ML-r2SCAN predicts that CsAs3O2F10 in #6 has an electronic permittivity of 2.14.
ML-HSE06 gives Ag2Sc2GeO6 in C2/m an electronic permittivity of 3.93.
ML-r2SCAN predicts that barium chromium hafnium oxide (BaCrHfO6) in #1 has an electronic permittivity by r2SCAN of 3.89.
ML-HSE06 gives C10H12O14Y2 in #2 an electronic permittivity of 2.59.